Machine-learning estimates for real and hypothetical materials (not first-principles results).

[ML-r2SCAN meta-GGA] Y2Cu3InGe4 (P-4m2, No. 115): ρλ = 40.1 ×10⁻¹⁶ Ω m²
[ML-r2SCAN meta-GGA] Th2Sc2Al7SnAu4 (R-3m, No. 166): Poisson ratio (ν) = 0.280